Q: What does ML-r2SCAN meta-GGA give for Al₆(BO₃)₅F₃ (P6₃/m, no. 176)?
A: The ab-plane effective electron mass is 0.62 m_e.

Task: estimate the ML-r²SCAN+rVV10 result for Cs₂CaCdAs₂ (P4̄m2, no. 115).
Answer: ab-plane effective electron mass 0.165 m_e

Task: estimate the ML-r²SCAN+U+rVV10 result for MnGe₂Br₆ (P6₃/mcm, no. 193).
Answer: ab-plane effective electron mass 0.41 m_e

Task: estimate the ML-r²SCAN+rVV10 result for Ga₅H₉ (I4mm, no. 107).
Answer: ab-plane effective electron mass 0.58 m_e

Task: estimate the ML-r²SCAN+U+rVV10 result for MgBeI₄ (R3̄m, no. 166).
Answer: ab-plane effective electron mass 0.54 m_e

Task: estimate the ML-r2SCAN meta-GGA result for SrMg₃S₄ (P4/mmm, no. 123).
Answer: ab-plane effective electron mass 0.36 m_e

Task: estimate the ML-r²SCAN+rVV10 result for dibismuth tritelluride (I4₁md, no. 109).
Answer: ab-plane effective electron mass 0.132 m_e

Task: estimate the ML-r²SCAN+U+rVV10 result for TlBiPd2Cl8 (R-3).
Answer: ab-plane effective electron mass 2.54 m_e

Q: What does ML-r2SCAN meta-GGA give for Nb₄Pt₅Ge₅ (I4̄, no. 82)?
A: The ab-plane effective electron mass is 0.81 m_e.

Q: What does ML-r2SCAN meta-GGA give for HfTa(VO₄)₃ (R3c, no. 161)?
A: The ab-plane effective electron mass is 1.64 m_e.

Q: What does ML-r²SCAN+U give for MnSnF₄ (I4₁md, no. 109)?
A: The ab-plane effective electron mass is 1.25 m_e.

Q: What does ML-r²SCAN+rVV10 give for Ca₆N₃H₂Cl (P3̄m1, no. 164)?
A: The ab-plane effective electron mass is 1.03 m_e.

Task: estimate the ML-r²SCAN+U result for BaYCuGaO5 (P4/nmm).
Answer: ab-plane effective electron mass 0.67 m_e

Q: What does ML-r²SCAN+U give for BaMn(AsO₄)₂ (P3̄, no. 147)?
A: The ab-plane effective electron mass is 15.1 m_e.

Q: What does ML-r2SCAN meta-GGA give for SnGe₂Si (I4̄2d, no. 122)?
A: The ab-plane effective electron mass is 0.150 m_e.

Q: What does ML-r²SCAN+U give for Sc₂GaCrO₆ (I4/mmm, no. 139)?
A: The ab-plane effective electron mass is 1.62 m_e.